Estimated by a model fitted to DFT

Calculations on Se migration by the vacancy mechanism in InP [F-43m] (zinc-blende, on P's site, paired with a vacancy of P, charge -2) with ML-estimated HSE06 yield a migration barrier of 2.44 eV.